Estimates from a network trained on simulations for real and hypothetical materials:

Compound  Symmetry  Case  Method  Remark  Result
IrLa2O6  #19  (010)-oriented surface  ML-r2SCAN  -  ionization energy 4.71 eV
La (lanthanum)  #194  dilute Si impurity  ML-r2SCAN  -  heat of solution from its element -1.04 eV
Pd12Ir12Ni2Fe3Cr3  #123  (110)-oriented surface  ML-r2SCAN  -  surface energy 2.23 J/m2
Mg2Ra2Sb2Se7  #46  -  ML-r2SCAN+rVV10  -  hole mass 0.83 m_e
amorphous Hf55B45 oxide  -  -  ML-r2SCAN with HSE06's shift  a learned potential made the glass; this method failed a lab check  predicted Tauc gap 5.86 eV
SnInSe3  #162  -  ML-r2SCAN+rVV10  -  mean electron mass 0.153 m_e
AgFe3Li2S4O2  #33  Cl on the O site (Cl_O)  ML-r2SCAN with HSE06 band edges  further charges may be stable  transition level above valence band (+1/0) 1.42 eV
ZrVSi on diamond(110)  -  -  ML-r2SCAN with HSE06 band edges  this method failed a lab check  electron barrier 4.30 eV
Ga2AgAsSe2  #119  H at an interstitial site (H_i)  ML-HSE06  further charges may be stable  transition level above valence band (+1/0) 0.91 eV
RbTcO4 (rubidium pertechnetate)  #88  (112)-oriented surface  ML-r2SCAN  -  ionization energy 7.80 eV
β-(Al0.625Ga0.375)2O3/β-(Al0.75Ga0.25)2O3 heterostructure on a (010) β-Ga2O3 substrate  -  -  an ML model of a dielectric-dependent hybrid + SOC  this method failed a lab check  hole barrier from the first layer into the second 0.07 eV
ScSnS2  #194  (0001)-oriented surface  ML-r2SCAN  -  adsorption energy of N by r2SCAN 1.24 eV
Cu3Au(111) coating on AlF3(10−10)  -  -  ML-r2SCAN+rVV10 with HSE06 band edges  -  electron barrier 2.61 eV
AgNH3I homobilayer  -  -  ML-r2SCAN+rVV10  this method failed a lab check  work of separation 0.303 J/m²
Ca2N homobilayer  -  -  ML-r2SCAN+rVV10  this method failed a lab check  work of separation 0.504 J/m²
Pd4GaAl3  Cm  -  ML-r2SCAN  -  predicted band gap 0.00 eV